| formula | symmetry | case | functional | remark | result |
|---|---|---|---|---|---|
| HgAg2SiTeS3 (112) surface | Cm, no. 8 | - | ML-r2SCAN | - | hydrogen adsorption energy calculated with the r²SCAN functional 0.16 eV |
| Al4AuPd (101) surface | I-4m2, no. 119 | - | ML-RPBE | - | N adsorption energy (RPBE) -0.23 eV |
| YEr3S6 | P21/m, no. 11 | - | ML-r2SCAN+rVV10 | - | Tr(κL)/3 of the isotopically pure material at 300 K (BTE, r2SCAN functional) 3.9 W/m·K |
| LaRu2Ga2B | P63/m | - | ML-r2SCAN | - | bulk modulus K 140 GPa |
| Co(0001) bonded to Ta-terminated aluminium diboride-structured TaB2(0001) | - | - | ML-r2SCAN+rVV10 | this method failed a lab check | ideal work of separation 5.38 J/m² |
| InAl3N4 | P-43m | N on In's site | ML-r2SCAN+rVV10 with HSE06 band edges | further charges may be stable | (1+/0) charge transition level above the VBM 2.10 eV |
| fcc Au(111) grown on hexagonal SrCuAs(0001) | - | - | ML-r2SCAN+rVV10 | this method failed a lab check | ideal work of separation 1.47 J/m² |
| CuIr (100) surface | Cmcm, no. 63 | - | ML-PBEsol | - | work function 5.08 eV |
| Mg3La on top of c-BN(110) | - | - | ML-r2SCAN | - | interfacial energy per unit area (γ_int) 2.73 J/m² |
| junction between BiLuO3 and KNbO3 on a (001) PrScO3 substrate | - | - | an ML model of a dielectric-dependent hybrid + spin-orbit coupling | this method failed a lab check | VBO (first layer − the second layer) 0.79 eV |
| Ta5HfN10 | Amm2, no. 38 | neutral N-site vacancy, nitrogen-rich environment | ML-r2SCAN | - | formation enthalpy -0.66 eV |
| α-Al(100) grown on cubic Ca(111) | - | - | ML-r2SCAN+rVV10 | this method failed a lab check | ideal work of separation 1.78 J/m² |
| Al4Mo3Ge2 | C2, no. 5 | - | ML-r2SCAN | - | ΔEf -0.25 eV atom⁻¹ |
| W2Ba3O9 | C2/c, no. 15 | W-site Ni | ML-r2SCAN with HSE06 band edges | further charges may be stable | (0/1-) charge transition level above the VBM 1.36 eV |
| Co2BaAs2 | I4/mmm, no. 139 | neutral Co-site vacancy, cobalt-rich environment | ML-r2SCAN | - | formation enthalpy 0.42 eV |
| La3SnAs | Pnma | (100) surface | ML-r2SCAN+rVV10 | - | work function 2.65 eV |
| Pd2CaMgSb2 | P-3m1, no. 164 | - | ML-r2SCAN | - | resistivity ρ at 300 K 29.5 micro-ohm cm |
| amorphous Ge0.76Sc0.17Y0.07O1.02N0.57 | - | - | an ML model of a learned potential | - | mass density (ρ) 4.12 g cm⁻³ |
| Ti4Gd6Na5Te15 (111) surface | Pc, no. 7 | - | ML-r2SCAN | - | E_surf 0.45 J/m² |
| AlKTe2 | Pna21, no. 33 | - | ML-r2SCAN | - | total (electronic + ionic) dielectric constant 8.5 |
| GaAs0.0625Sb0.9375/GaSb on InAs(001) | - | - | ML-HSE06 + spin-orbit coupling | this method failed a lab check | VBO (first layer − the second layer) -0.03 eV |
| Ca4LiNaAs2O2 | P2/m, no. 10 | - | ML-G0W0 with spin-orbit coupling | - | predicted band gap 2.44 eV |
| Bi2ZnTi8 | C2/m, no. 12 | - | ML-r2SCAN | - | ΔEf -0.13 eV atom⁻¹ |
| CdZnAl4Te8 | P2, no. 3 | - | ML-HSE06 | - | predicted band gap 2.18 eV |